Formula & Space group & Theory & Remark & Result \\
\hline
Nd4 O12 Ti3 & #148 & ML-r²SCAN & 4f levels left out & estimated min. direct gap (incl. SOC) 3.47 eV \\
BaLaPt8Ga2 & P6/mmm & ML-r²SCAN & - & A^U 0.172 \\